Estimated by a model fitted to DFT

At the ML-estimated HSE level, Ba replacing Zr complexed with N replacing O (BaZr–NO) in monoclinic zirconia (remark: shallow levels aren't counted) shows a transition level above valence band (-1/-3) of 2.87 eV.
At the estimated HSE level, Mg on Si's site next to interstitial Na in 3C-SiC (F-43m) (remark: shallow levels aren't counted) shows a transition level above valence band (0/-1) of 0.57 eV.
At the ML-predicted HSE level, N replacing O complexed with N replacing O (NO–NO) in monoclinic hafnium oxide (P21/c) shows a binding energy (positive if they attract) (N_O(+2) + N_O(+2) → N_O–N_O(+4)) of 2.91 eV.
According to surrogate HSE, Ga replacing Sn complexed with Se replacing O (GaSn–SeO) in rutile tin dioxide has a binding energy (positive if they attract) (Ga_Sn(+1) + Se_O(+2) → Ga_Sn–Se_O(+3)) of 3.01 eV.
At the ML-estimated r²SCAN level, Al migration by the interstitial mechanism in SiO2 (P3221) (α-quartz, charge -1) shows a migration barrier of 1.35 eV.
According to ML-estimated HSE, Fe replacing Mo complexed with interstitial C (Fe_Mo–C_i) in 2H-molybdenum disulfide (remark: shallow levels aren't counted) has a transition level above valence band (0/-1) of 1.35 eV.
According to ML-predicted HSE, As replacing Si complexed with interstitial Ge (As_Si–Ge_i) in zinc-blende Si0.5Ge0.5 (an ordered alloy) (remark: shallow levels aren't counted) has a transition level above valence band (+3/+1) of 0.08 eV.
At the estimated HSE level, Na replacing Ge complexed with W replacing Ge (NaGe–WGe) in α-quartz germanium dioxide (P3121) shows a binding energy (positive if they attract) (Na_Ge(0) + W_Ge(+2) → Na_Ge–W_Ge(+2)) of 1.33 eV.
At the ML-predicted HSE level, C replacing B complexed with Cl replacing N (CB–ClN) in h-boron nitride (remark: shallow levels aren't counted) shows a transition level above valence band (+3/+2) of 1.18 eV.
According to ML-estimated HSE, Cl on O's site next to Fe on In's site in bixbyite In2O3 (Ia-3) (remark: shallow levels aren't counted) has a transition level below conduction band (+1/0) of 0.77 eV.
At the ML-HSE level, B replacing Ga complexed with interstitial Fe (B_Ga–Fe_i) in hexagonal gallium nitride (remark: shallow levels aren't counted) shows a transition level above valence band (+3/+2) of 0.2 eV.
According to estimated HSE, Fe replacing Zn complexed with Si replacing Ga (FeZn–SiGa) in IGZO (InGaZnO4) (P2/m) (an ordered alloy) has a binding energy (positive if they attract) (Fe_Zn(0) + Si_Ga(+1) → Fe_Zn–Si_Ga(+1)) of 0.1 eV.
At the surrogate HSE level, Ga replacing Al complexed with Mo replacing Al (GaAl–MoAl) in wurtzite aluminum nitride (P63mc) (remark: shallow levels aren't counted) shows a transition level above valence band (+2/+1) of 1.93 eV.
According to ML-HSE, La replacing Al complexed with Ni replacing Al (LaAl–NiAl) in α-alumina (R-3c) (remark: shallow levels aren't counted) has a transition level below conduction band (-2/-3) of 0.51 eV.
According to estimated HSE, Y replacing Sn complexed with interstitial Be (Y_Sn–Be_i) in alpha-tin monoxide has a binding energy (positive if they attract) (between neutral defects) of -0.18 eV.
According to ML-predicted HSE, As on Hf's site next to a vacancy of Hf in HfZrO4 (Pc) (an ordered alloy) has a binding energy (positive if they attract) (As_Hf(-3) + v_Hf(-4) → As_Hf–v_Hf(-7)) of -1.01 eV.